Properties predicted by machine learning for known or invented materials

ML-r2SCAN run on rhombohedral O31Sn6Y8Yb6 (R-3m) finished: modulus of elasticity in shear = 80 GPa
ML-r2SCAN run on tetragonal RhSi3Th (I4mm) finished: modulus of elasticity in shear = 67 GPa
ML-PBEsol run on orthorhombic Cu6Ga6Hf (Immm) finished: modulus of elasticity in shear = 71 GPa
ML-r2SCAN run on Ba3Zr2S7 (P-3) finished: modulus of elasticity in shear = 27.0 GPa